Si0.125Ge0.875/AlP0.75Sb0.25 on Ge(001) was studied in ML-HSE06 + SOC (remark: this method failed a lab check), where its ΔE_c (AlP0.75Sb0.25 relative to Si0.125Ge0.875) equals -0.3 eV.
Within ML-HSE06 + SOC, the interface of InAs0.375P0.625 with Al0.75Ga0.25As0.3125Sb0.6875 on In0.8125Ga0.1875P(001) (remark: this method failed a lab check) is found to have a ΔE_c (Al0.75Ga0.25As0.3125Sb0.6875 relative to InAs0.375P0.625) of 0.7 eV.
Within ML-HSE06 + SOC, the interface of Ge with In0.4375Ga0.5625P on Zn0.125Mg0.875S(110) (remark: this method failed a lab check) is found to have a ΔE_c (In0.4375Ga0.5625P relative to Ge) of 0.2 eV.
Within ML-HSE06 + SOC, the interface of InAs0.75P0.25 with CdS0.5625Te0.4375 on InP(110) (remark: this method failed a lab check) is found to have a ΔE_c (CdS0.5625Te0.4375 relative to InAs0.75P0.25) of 0.3 eV.
the interface of Al0.75Ga0.25P0.625Sb0.375 with ZnS0.375Se0.3125Te0.3125 on AlAs(110) was studied in ML-HSE06 + SOC (remark: this method failed a lab check), where its ΔE_c (ZnS0.375Se0.3125Te0.3125 relative to Al0.75Ga0.25P0.625Sb0.375) equals 0.0 eV.
Within ML-HSE06 + SOC, the interface of In0.4375Al0.5625As with In0.625Al0.375Sb0.75P0.25 on Ge(110) (remark: this method failed a lab check) is found to have a ΔE_c (In0.625Al0.375Sb0.75P0.25 relative to In0.4375Al0.5625As) of -0.2 eV.
the interface of In0.3125Ga0.6875As0.375P0.625 with In0.625Al0.375P on GaAs(001) was studied in ML-HSE06 + SOC (remark: this method failed a lab check), where its ΔE_c (In0.625Al0.375P relative to In0.3125Ga0.6875As0.375P0.625) equals 0.2 eV.
Ge/GaAs0.75P0.125Sb0.125 on Ge(110) was studied in ML-HSE06 + SOC (remark: this method failed a lab check), where its ΔE_c (GaAs0.75P0.125Sb0.125 relative to Ge) equals 0.1 eV.